# Properties predicted by machine learning for possibly hypothetical materials

Task: estimate the ML-r2SCAN + spin-orbit coupling result for RbUVS6 (P21/c).
Answer: energy separation of the spin-split valence bands 0.00 meV

Q: What does ML-r2SCAN + spin-orbit coupling give for Na2YAcF8 (I-4m2, #119)?
A: The energy separation of the spin-split valence bands is 0.89 meV.

Q: What does ML-r2SCAN + spin-orbit coupling give for Rb3Mg2CdF9 (P-3m1)?
A: The energy separation of the spin-split valence bands is 0.00 meV.

Q: What does ML-r2SCAN + spin-orbit coupling give for NbI2Br2 (F-43m, #216)?
A: The energy separation of the spin-split valence bands is 0.01 meV.

Q: What does ML-r2SCAN + spin-orbit coupling give for Ba6Ta2O11 (P1, #1)?
A: The energy separation of the spin-split valence bands is 0.53 meV.

Task: estimate the ML-r2SCAN + spin-orbit coupling result for Cs2Sr4YAsBr8Cl8 (P-1, #2).
Answer: energy separation of the spin-split valence bands 0.00 meV

Q: What does ML-r2SCAN + spin-orbit coupling give for Cs2HgSnS4 (C2)?
A: The energy separation of the spin-split valence bands is 1.29 meV.

Q: What does ML-r2SCAN + spin-orbit coupling give for HgScBr3 (R-3)?
A: The energy separation of the spin-split valence bands is 0.00 meV.

Task: estimate the ML-r2SCAN + spin-orbit coupling result for HgCdAsBr (Pmc21, #26).
Answer: energy separation of the spin-split valence bands 6.82 meV

Q: What does ML-r2SCAN + spin-orbit coupling give for KTl2PO4 (Pmn21)?
A: The energy separation of the spin-split valence bands is 0.21 meV.

Q: What does ML-r2SCAN + spin-orbit coupling give for C10H14CoN8O2 (P-1, #2)?
A: The energy separation of the spin-split valence bands is 0.00 meV.

Q: What does ML-r2SCAN + spin-orbit coupling give for Ru(NH3)2(NO2)2 (C2/m)?
A: The energy separation of the spin-split valence bands is 0.00 meV.